{"compound": "IrRhScSi2", "space_group": "I-4m2", "system": "V_Sc^× defect, Sc-rich", "method": "ML-r²SCAN", "formation enthalpy [eV]": 3.8}
{"compound": "Ti2Se (110) (Pnnm) grown on YNiBi (110) (F-43m)", "method": "ML-r2SCAN+rVV10", "remark": "this method failed a lab check", "work of separation W_sep [J/m2]": 2.3}
{"compound": "amorphous Ge0.15Si0.07Sb0.18Se0.6", "method": "ML-r2SCAN+D3", "remark": "a learned potential made the glass", "predicted E_gap (excl. tail states) [eV]": 1.7}
{"compound": "Zr7ThY6N14", "space_group": "R-3", "method": "ML-r²SCAN", "E_f [eV/atom]": -1.9}
{"compound": "Pb (111)/Co-terminated CoSi (111) (FeSi structure) stack", "method": "ML-r2SCAN+rVV10", "remark": "this method failed a lab check", "work of separation W_sep [J/m2]": 1.7}
{"compound": "HgLa2O4", "space_group": "C2/m", "method": "ML-r²SCAN", "m_e* [m_e]": 1.3}
{"compound": "MoCa2O5", "space_group": "C2/m", "system": "(310) slab", "method": "ML-r²SCAN", "E_surf [J/m2]": 0.5}
{"compound": "amorphous As0.22Se0.38S0.4", "method": "ML-r²SCAN", "remark": "a learned potential made the glass", "static relative permittivity ε_r": 8}
{"compound": "SnSr2S4", "space_group": "P21/c", "system": "(011) slab, from the bulk band edges", "method": "ML-HSE", "VBM depth below vacuum [eV]": 5.8}
{"compound": "MgK6Se4", "space_group": "C2/c", "method": "ML-r2SCAN+rVV10", "m_e* [m_e]": 0.3}
{"compound": "Mg3Y", "space_group": "Pm-3m", "method": "ML-r²SCAN", "E_f [eV/atom]": -0.1}
{"compound": "amorphous Sb23Ge8Ag8Se61", "method": "ML-r2SCAN+rVV10", "remark": "a learned potential made the glass", "density (d) [g cm⁻³]": 5.2}
{"compound": "CoGa3 deposited on ZnS (110)", "method": "ML-r2SCAN with HSE06 band edges", "remark": "this method failed a lab check", "E_c − E_F at the interface [eV]": 1.4}
{"compound": "Cmcm CaTi2O4(001) on P63mc AlN(0001)A, fit 2", "method": "ML-r2SCAN+rVV10 with HSE06 band edges", "remark": "this method failed a lab check", "E_c − E_F at the interface [eV]": 2.3}
{"compound": "SnCuNdSr4O12", "space_group": "P21", "method": "ML-HSE", "optical dielectric constant": 4.3}
{"compound": "In2TeO5", "space_group": "Pnma", "system": "(112) surface, from the bulk band edges", "method": "ML-HSE", "VBM depth below vacuum [eV]": 6.9}
{"compound": "NaYSiO4", "space_group": "C222", "method": "ML-HSE", "predicted E_g [eV]": 6.3}
{"compound": "amorphous Sn0.49La0.33In0.18O1.745", "method": "ML-r2SCAN+rVV10", "remark": "a learned potential made the glass", "formation energy [eV/atom]": -2.4}
{"compound": "NiB deposited on N-terminated diamond (001)", "method": "ML-r²SCAN", "energy per unit interface area [J/m2]": 3.2}
{"compound": "PtBa5S4", "space_group": "Immm", "method": "ML-r2SCAN+rVV10", "bulk modulus B [GPa]": 45}
{"compound": "interface between Mg3Mo and a-ZrO2", "method": "ML-r²SCAN", "remark": "a learned potential made the glass; this method failed a lab check", "EWF [eV]": 3.6}
{"compound": "interface between ZrN and a-SiO2", "method": "ML-r²SCAN", "remark": "a learned potential made the glass", "unrelaxed work of separation [J/m2]": 1.7}
{"compound": "InNi2Hf2Sb", "space_group": "I-42d", "method": "ML-r²SCAN", "remark": "without LO-TO splitting", "highest phonon wavenumber at q = 0 (without LO–TO splitting) [cm^-1]": 234}
{"compound": "BaTiO3–BaGeO3 heterointerface, strained to BaTiO3 (001)", "method": "an ML model of a dielectric-dependent hybrid + spin-orbit coupling", "remark": "this method failed a lab check", "ΔE_c (BaGeO3 relative to BaTiO3) [eV]": -1.6}